orthorhombic Li2PoO3 [Cmmm, #65] was studied in ML-DFT (r2SCAN), where its hole mass equals 1.2 m_0.
AgNb2PS10 [C2/c] was studied in ML-r²SCAN+rVV10, where its hole mass equals 4 m_0.
C2H2F3KO4S [P21/c] was studied in ML-r²SCAN+rVV10, where its hole mass equals 19 m_0.
Within ML-DFT (r2SCAN), rhombohedral BaNiC2O6 [R-3m, #166] is found to have a hole mass of 2.1 m_0.
orthorhombic Cu2BaO3 [Fdd2, #43] was studied in ML-DFT (r2SCAN), where its hole mass equals 2.8 m_0.
Within ML-HSE06 with spin-orbit coupling where it matters, averaged at 300 K, over all directions, rhombohedral Ga4HgAs4S [R3m, #160] is found to have a ⟨mh*⟩ (HSE06) of 0.4 m_0.
Within ML-r²SCAN+rVV10, H5C10SeSN3F3 [P212121] is found to have a hole mass of 6 m_0.
Within ML-r²SCAN+U, orthorhombic Hf7MnSr6Ba2O22 [Cmm2, #35] is found to have a hole mass of 4 m_0.